Predictions of a model fitted to DFT for real and hypothetical materials (not first-principles results)

ML-r2SCAN meta-GGA run on CsRbIrF6 (cesium rubidium iridium fluoride) (space group P312, no. 149) finished: me* = 28 m_0
ML-r2SCAN+U run on Ca2YVO6 (calcium yttrium vanadium oxide) (space group P21/c, no. 14) finished: me* = 1.33 m_0
ML-r2SCAN+rVV10 run on C12H12I3N2Sb (space group P21, no. 4) finished: me* = 3.5 m_0
ML-HSE06 with spin-orbit coupling where it matters, over all directions run on ordered SrGe1.5Si0.5O5 (space group Pc, no. 7) finished: me* = 0.47 m_0
ML-r2SCAN+rVV10 run on LaZr2Al3N4O20 (space group C2/c) finished: me* = 9.8 m_0
ML-r2SCAN+U+rVV10 run on Mg2VI6 (space group P-31m) finished: me* = 3.4 m_0
ML-r2SCAN+rVV10 run on P4H26C11 (space group P-1, no. 2) finished: me* = 2.14 m_0
ML-r2SCAN meta-GGA run on Na3Bi2PuS6 (sodium bismuth plutonium sulfide) (space group C2/m, no. 12) finished: me* = 17.0 m_0
ML-r2SCAN+rVV10 run on C5H8N6OS2 (space group P-1) finished: me* = 5.1 m_0
ML-r2SCAN+rVV10 run on AgHgCdInS4 (space group I-4, no. 82) finished: me* = 0.111 m_0
ML-r2SCAN+rVV10 run on TlSO2P (space group Imm2, no. 44) finished: me* = 0.63 m_0
ML-r2SCAN meta-GGA run on Ce7AsSe8F8 (space group Ima2, no. 46) finished: me* = 14.5 m_0
ML-r2SCAN meta-GGA run on Nb2Si2O8(SO4) (space group Cc, no. 9) finished: me* = 7.4 m_0
ML-r2SCAN+rVV10 run on Be3MnTe4 (beryllium manganese telluride) (space group P-43m, no. 215) finished: me* = 1.04 m_0
ML-r2SCAN+rVV10 run on In7Si8Sb2S13 (space group P23, no. 195) finished: me* = 3.6 m_0
ML-r2SCAN+U, without spin-orbit coupling, over all directions run on Tl2CoEuO6 (thallium cobalt europium oxide) (space group P21/c, no. 14) finished: me* = 5.6 m_0
ML-r2SCAN meta-GGA run on CaCO3 (space group P-1) finished: me* = 2.35 m_0
ML-r2SCAN+rVV10 run on K3BaSr2BiAs2 (space group Amm2) finished: me* = 0.210 m_0
ML-r2SCAN meta-GGA run on YCuGeS3 (space group P21/m, no. 11) finished: me* = 0.61 m_0
ML-r2SCAN+rVV10 run on CaH2N6O2 (space group P-1) finished: me* = 4.7 m_0
ML-r2SCAN+rVV10 run on CsLi2Si6SbAs7 (space group P21/c, no. 14) finished: me* = 0.69 m_0
ML-r2SCAN meta-GGA run on BaYIO6 (space group P312, no. 149) finished: me* = 0.71 m_0
ML-r2SCAN meta-GGA run on KEuCu2F8 (space group I422) finished: me* = 24.6 m_0
ML-r2SCAN meta-GGA run on Sc3Be3AlAg3F21 (space group P21/m, no. 11) finished: me* = 0.93 m_0
ML-r2SCAN meta-GGA run on LaPdF7 (lanthanum palladium fluoride) (space group P21, no. 4) finished: me* = 7.4 m_0
ML-r2SCAN meta-GGA run on LiAl2TaO6 (lithium aluminum tantalum oxide) (space group R3, no. 146) finished: me* = 3.0 m_0
ML-r2SCAN meta-GGA run on PuPdPbS5Cl (space group P-1, no. 2) finished: me* = 5.2 m_0
ML-r2SCAN+U+rVV10 run on Li2TiI2Cl4 (space group C2/m, no. 12) finished: me* = 3.7 m_0
ML-r2SCAN meta-GGA run on Cs3Y10SeF31 (space group P-62c, no. 190) finished: me* = 5.1 m_0
ML-r2SCAN meta-GGA run on Li2Sc4O7 (lithium scandium oxide) (space group P-31m, no. 162) finished: me* = 1.29 m_0
ML-r2SCAN+U run on Na3ScCr2O6 (space group I-4) finished: me* = 3.9 m_0
ML-r2SCAN+rVV10 run on AlCd3AgTe3Se2 (space group P1, no. 1) finished: me* = 0.133 m_0